crystal  space group  method  plasma frequency [eV]
orthorhombic Zr4MnMg3  Pmm2, no. 25  ML-DFT (r2SCAN)  2.39
cubic Cu6GeSi  Fm-3m, no. 225  ML-DFT (r2SCAN)  7.68
tetragonal Sn5Si2As  I4/mcm, no. 140  ML-DFT (r2SCAN)  4.45
monoclinic YPd2F8  C2/m, no. 12  ML-DFT (r2SCAN)  1.69